Output of a DFT surrogate for materials that may not exist

compound, space group, theory, remark, result
MgTiSiF2, P3m1, ML-r2SCAN, without LO-TO splitting, highest phonon wavenumber at q = 0 (without LO–TO splitting) 435 cm^-1
CuTiO2, C2/m, ML-r2SCAN+U, -, formation enthalpy -2.3 eV atom⁻¹